Approximate values: calculated results with some random noise added.

Checked the approximate dielectric-dependent hybrid + spin-orbit coupling band offset VBM(LaScO<sub>3</sub>) − VBM(BaTiO<sub>3</sub>) for the LaScO<sub>3</sub>/BaTiO<sub>3</sub> heterojunction on a (001) LaScO<sub>3</sub> substrate and got about -0.3 eV.
Approximate DFT-r2SCAN puts the highest transition state energy for dopant hopping for diffusion of Ca-site In via Ca vacancies in fluorite-type calcium difluoride (Fm-3m, -1 charge state) at about 1.82 eV.
According to approximate HSE06 + spin-orbit coupling, the band offset CBM(AlAs<sub>0.8125</sub>Sb<sub>0.1875</sub>) − CBM(In<sub>0.0625</sub>Ga<sub>0.9375</sub>As<sub>0.8125</sub>Sb<sub>0.1875</sub>) for the In<sub>0.0625</sub>Ga<sub>0.9375</sub>As<sub>0.8125</sub>Sb<sub>0.1875</sub>/AlAsSb (Sb content 18.75%) heterojunction on a (110) AlAs<sub>0.8125</sub>Sb<sub>0.1875</sub> substrate equals about 0.25 eV.
When a pair made of F at an interstitial site and Sc on the Si site in 4H-carborundum is treated with approximate DFT-HSE06, the pairing energy (positive = bound) for neutral defects is 2.20 eV.
If you need the partitioning energy (bulk Ge minus bulk Si) for Sn substituting for Ge or Si at the Ge/Si(111) heterointerface (1.95×10¹⁴/cm²), approximate DFT-r2SCAN gives 0.07 eV.
The value we adopt for the approximate DFT-r2SCAN migration barrier in the (0 0 1) plane of N<sub>i</sub> migration in bulk 2H-molybdenum(IV) sulfide (P6<sub>3</sub>/mmc, -1 charge state) is 2.24 eV.
Approximate DFT-r2SCAN segregation energy from bulk In<sub>0.25</sub>Ga<sub>0.75</sub>As for oxygen substituted for arsenic at the interface of In<sub>0.25</sub>Ga<sub>0.75</sub>As grown on GaAs(001) (1.56×10¹⁴/cm²): 0.07 eV.
Based on approximate DFT-HSE06, the pairing energy (positive = bound) for neutral defects for S on P's site next to a vacancy of P in zinc-blende InP (F-43m) (remark: the host may rearrange around S_P–v_P(0)) is estimated at about 1.33 eV.
For a system consisting of Cu<sub>i</sub> migration in rhombohedral lanthanum aluminum oxide (R-3c, +1 charge state), the approximate DFT-r2SCAN three-dimensional migration energy is 1.31 eV.
As for substitutional In on Si site 1 of plane 4, with 4 Si nearest neighbors, in sample 11 of an amorphous Ti<sub>0.50</sub>Si<sub>0.50</sub> contact to Si, the shift in the Schottky barrier for electrons with approximate HSE06 (Ansatz, unrelaxed) comes out at 0.63 eV.
Approximate DFT-r2SCAN predicts the pairing energy (positive = bound) for Be<sub>Si</sub>′′ + F<sub>i</sub><sup>•</sup> → (Be<sub>Si</sub>-F<sub>i</sub>)′ for a pair made of F at an interstitial site and Be on the Si site in 4H-carborundum (P6<sub>3</sub>mc) (remark: Be_Si–F_i can rearrange into a lower defect) to be about 2.56 eV.
The approximate r2SCAN+rVV10 with HSE06 band edges number for the band offset VBM(MoSi<sub>2</sub>N<sub>4</sub>) − VBM(ZrNCl) of the 2D heterostructure ZrNCl/MoSi<sub>2</sub>N<sub>4</sub> (remark: this method failed a lab check: barrier for holes) is 1.12 eV.
The approximate HSE06 + spin-orbit coupling prediction for the band offset VBM(GaSb) − VBM(ZnTe) of GaSb/ZnTe on InP0.5625Sb0.4375(110) is about 0.8 eV.
Modelling a pair made of H at an interstitial site and H at an interstitial site in β-trisilicon tetranitride (P6<sub>3</sub>/m) with approximate DFT-HSE06, one finds that the metastable (+2/+1) level relative to the valence band maximum is 4.10 eV.
For the (0/-2) level relative to the valence band maximum of a pair made of H at an interstitial site and N on the O site in θ-aluminium oxide, approximate PBE0 yields about 6.8 eV.
Note on a pair made of Cl on the S site and Cl on the S site in tungstenite (tungsten disulphide) (P6<sub>3</sub>/mmc): pairing energy (positive = bound) for neutral defects with approximate DFT-HSE06 is -0.2 eV.
For Cr migration by the vacancy mechanism in Ag (Fm-3m, fcc, on Ag's site, paired with a vacancy of Ag), approximate DFT-r2SCAN gives the vacancy formation energy E<sub>f</sub> as 0.58 eV.
With approximate r2SCAN with HSE06 band edges, the hole injection barrier for the Tm/InAlP<sub>2</sub>(001) interface (remark: this method failed a lab check: a barrier's change between two contacts on one III–V crystal; this method failed a lab check: a barrier's change between two nitrides or other such compounds on Si or Ge; 4f levels left out) is 1.72 eV.
